Learned estimates of DFT results for known or invented materials

1. SrMnSc2Ga2O8 in P213: ML-r²SCAN, over all directions electron effective mass m* 0.48 m0
2. BiAlS₂ in C2/c, (201̄) surface plane: ML-DFT-r2SCAN γ_surf 0.38 J/m2
3. In₂O₃–Ga₂O₃–SiO₂ glass (28.2 mol% In₂O₃, 24.4 mol% Ga₂O₃, 47.3 mol% SiO₂): ML-r²SCAN+rVV10 (remark: a learned potential made the glass) formation energy -2.24 eV/atom
4. junction between β-Ga₂O₃ and β-Al₀.₅In₀.₅GaO₃ (substrate: β-Al₀.₂₅In₀.₂₅Ga₁.₅O₃(010)): an ML model of a dielectric-dependent hybrid+SOC (remark: this method failed a lab check) barrier height for holes going from the first layer to the second layer -0.19 eV
5. LaRhN₂ in P4/nmm: ML-DFT-r2SCAN predicted E_gap 0.00 eV
6. Cr(110)/PtSe₂ monolayer contact: ML-r²SCAN+rVV10 rigid work of separation 2.25 J/m2
7. ScPuS₃ in C2/m: ML-DFT-HSE06 predicted E_gap 1.71 eV
8. LiPH₂Se₂ in C2/m: ML-r²SCAN+rVV10 formation energy per atom -0.42 eV/atom
9. Ba₇VPPt₂O₁₇ in C2: ML-DFT-r2SCAN electron effective mass m* 10.0 m0
10. crystalline Pd₃Nb/Al₂O₃ stack, with 2 O/nm² at the interface: ML-DFT-r2SCAN (remark: a learned potential made the glass; this method failed a lab check) effective workfunction Φ_eff 4.81 eV
11. LiMgHfB₆ in P6̄m2: ML-DFT-PBEsol compression modulus 159 GPa
12. BL YOCl: ML-r²SCAN+rVV10 (remark: this method failed a lab check) work of adhesion (Wad) 0.266 J/m2
13. Sr2CoN2 in I4/mmm, at 300 K: ML-DFT-r2SCAN phonon thermal conductivity of the isotopically pure crystal 7.7 W m⁻¹ K⁻¹
14. Ca₂Ta₂O₇(100) (Fd3̄m) with a TiN(100) (Fm3̄m) overlayer, fit 2: ML-r²SCAN+rVV10 with HSE06 band edges (remark: this method failed a lab check) n-type barrier height 1.03 eV
15. Y₂Ta₃TeS₆ in Pm: ML-DFT-r2SCAN predicted E_gap 0.00 eV
16. CaPt₄Ga in P6/mmm: ML-DFT-r2SCAN shear modulus G 62 GPa
17. Ba4SrMnAs2O12 in Fmm2: ML-r²SCAN+U predicted E_gap 2.86 eV
18. Zn₈Cd₆B₈MoO₂₉ in Cc, (010) surface plane: ML-DFT-r2SCAN γ_surf 0.96 J/m2
19. Zr₁₀Si₃Ir₃Ru₂ in P2/m, (001) surface plane: ML-DFT-PBEsol γ_surf 1.89 J/m2
20. HfAg₃Au₁₂ in P6₃/mmc: ML-DFT-r2SCAN predicted E_gap 0.00 eV
21. ZnGeF₄ in Pnma: ML-DFT-r2SCAN electron effective mass m* 0.95 m0
22. interface between Au(111) and SrHfO₃(001) (orthorhombic perovskite structure): ML-r²SCAN+rVV10 with HSE06 band edges n-type barrier height 2.86 eV
23. Ba₄MgFeSi₂O₁₂ in Fmm2: ML-r²SCAN+U formation energy per atom -2.82 eV/atom
24. HfO₂(101̄) (P2₁/c) with a LaSn₃(100) (Pm3̄m) overlayer, fit 4: ML-r²SCAN+rVV10 with HSE06 band edges (remark: this method failed a lab check) n-type barrier height 1.43 eV
25. Sr₂CaPtBr₈ in P2₁/m: ML-r²SCAN, quasi-harmonic to first order r²SCAN orientation-averaged coefficient of linear thermal expansion at 300 K 24.6 ppm/K
26. Zn₀.₇₂Zr₀.₂W₀.₀₈O₀.₈₃N₀.₃₅ glass: ML-DFT-r2SCAN (remark: a learned potential made the glass) static relative permittivity 17.9
27. MnFe2Ti3(AsO4)6 in Cm: ML-r²SCAN+U compression modulus 116 GPa
28. TlSb3S5 in P21/c, neutral Sb vacancy, Sb-rich: ML-r²SCAN+rVV10 defect formation enthalpy ΔHf 2.10 eV
29. Fe₃C(010) (Pnma)/HfB₂(0001) (P6/mmm): ML-r²SCAN+rVV10 (remark: this method failed a lab check) ideal work of separation (W_sep) 5.25 J/m2
30. zinc pyrovanadate in C2/c, Ti_{Zn}: an ML model of the study of a defect (r²SCAN, against HSE06's band edges) (remark: further charges may be stable) defect formation energy E_f (EF at midgap, most favorable chemical potentials) -0.53 eV
31. Fr₂CsScF₆ in Fm3̄m: ML-DFT-r2SCAN formation energy per atom -3.54 eV/atom
32. La₂CoRu₃ in R3̄m, (101̄1) surface plane: ML-DFT-r2SCAN energy of sulfur adsorption with the regularized-restored SCAN (r²SCAN) functional -3.26 eV